compound  symmetry  system  method  remark  ε(+/0) − E<sub>v</sub> [eV]
SrGeN2  R32  interstitial N  ML-r2SCAN with HSE06 band edges  further charges may be stable  1.15
O<sub>9</sub>Te<sub>2</sub>Zn<sub>3</sub>  P2<sub>1</sub>/m  O<sub>i</sub>  ML-DFT-HSE06  further charges may be stable  1.22
CaAl<sub>2</sub>O<sub>4</sub> (monocalcium aluminate)  P2<sub>1</sub>/m  Tb<sub>Ca</sub>  ML-r2SCAN with HSE06 band edges  further charges may be stable; 4f levels left out  6.03
ordered Cd<sub>0.875</sub>Zn<sub>0.125</sub>Te  F-43m  Te<sub>i</sub>  ML-DFT-HSE06  further charges may be stable  0.31
GaAl7P8  Cm  interstitial Al  ML-r2SCAN with HSE06 band edges  further charges may be stable  2.31
ZnSe (zinc(II) selenide)  P6<sub>3</sub>mc  Ga<sub>Zn</sub>  ML-r2SCAN with HSE06 band edges  further charges may be stable  2.41
MgWO<sub>4</sub> (magnesium tungsten oxide)  P2/c  C<sub>O</sub>  ML-r2SCAN with HSE06 band edges  further charges may be stable  3.08
AgAlS<sub>2</sub> (silver aluminium sulfide)  I-42d  Fe<sub>Al</sub>  ML-r2SCAN with HSE06 band edges  further charges may be stable  0.24
MgAl<sub>2</sub>S<sub>4</sub> (magnesium thioaluminate)  R-3m  S<sub>Al</sub>  ML-DFT-HSE06  further charges may be stable  0.61
O<sub>6</sub>PSr<sub>2</sub>Y  P2<sub>1</sub>/c  V<sub>O</sub>  ML-DFT-HSE06  further charges may be stable  3.60
La<sub>2</sub>O<sub>7</sub>W  P3  Zr<sub>La</sub>  ML-DFT-HSE06  further charges may be stable  3.15
Zn2Ti3O8  P4332  Al on Ti's site  ML-DD-RSH-CAM  further charges may be stable  1.48
Hf<sub>2</sub>N<sub>4</sub>Si  P2<sub>1</sub>/c  Co<sub>Hf</sub>  ML-DFT-HSE06  further charges may be stable  0.01
F<sub>4</sub>OSi<sub>2</sub>Te  Cmcm  V<sub>F</sub>  ML-DFT-HSE06  further charges may be stable  1.85
Ge<sub>2</sub>In<sub>8</sub>S<sub>6</sub>Se<sub>10</sub>Sn  P-1  P<sub>Ge</sub>  ML-DFT-HSE06  further charges may be stable  1.23
Mg<sub>6</sub>SSe<sub>5</sub>  C2/m  I<sub>Se</sub>  ML-r2SCAN with HSE06 band edges  further charges may be stable  2.81
Mg<sub>2</sub>P<sub>2</sub>Se<sub>6</sub>  R-3  I<sub>Se</sub>  ML-r2SCAN+rVV10 with HSE06 band edges  further charges may be stable  1.57
Ba<sub>3</sub>O<sub>3</sub>PTm  P6<sub>3</sub>/mmc  Zr<sub>Tm</sub>  ML-DFT-HSE06  further charges may be stable; 4f levels left out  1.59
Ga<sub>2</sub>Te<sub>3</sub> (digallium tritelluride)  Cc  Si<sub>Ga</sub>  ML-r2SCAN with HSE06 band edges  further charges may be stable  1.07
As<sub>2</sub>CaGe  I-42d  S<sub>As</sub>  ML-DFT-HSE06  further charges may be stable  0.67
FO<sub>3</sub>TaZn  P-1  Nd<sub>O</sub>  ML-DFT-HSE06  further charges may be stable; 4f levels left out  4.59
C16H12K2O6  P21/c  N on O's site  ML-r2SCAN+rVV10 with HSE06 band edges  further charges may be stable  0.38
Fr<sub>2</sub>Ni<sub>2</sub>P<sub>2</sub>S<sub>11</sub>Sb<sub>2</sub>  I4/mcm  F<sub>P</sub>  ML-DD-RSH-CAM  further charges may be stable  1.21
C<sub>16</sub>H<sub>12</sub>Cl<sub>2</sub>O<sub>3</sub>  Cc  Nb<sub>C</sub>  ML-DFT-HSE06  further charges may be stable  1.79
Ca3Cs2Sb4  P21/c  Sb vacancy  ML-DD-RSH-CAM  further charges may be stable  0.81
Ga<sub>2</sub>InP<sub>3</sub>  Cmc2<sub>1</sub>  O<sub>P</sub>  ML-DD-RSH-CAM  further charges may be stable  1.29
Ga2Se3  Cc  Si on Ga's site  ML-r2SCAN with HSE06 band edges  further charges may be stable  1.74
PtS<sub>2</sub> (platinum(IV) sulfide)  P-3m1  F<sub>S</sub>  ML-DD-RSH-CAM  further charges may be stable  0.54
DyAlO3  R3c  Cl on O's site  ML-r2SCAN with HSE06 band edges  further charges may be stable; 4f levels left out  6.44
Ag<sub>2</sub>CdGa<sub>2</sub>S<sub>8</sub>Zn<sub>3</sub>  P1  Gd<sub>Zn</sub>  ML-DFT-HSE06  further charges may be stable; 4f levels left out  2.65
O<sub>4</sub>Pb<sub>5</sub>Se  C2/m  V<sub>Se</sub>  ML-DFT-HSE06  further charges may be stable  1.03